Within ML-r2SCAN+U, KLiCa4Ru2O12 (space group P1) is found to have a largest local moment of 0.67 Bohr magnetons.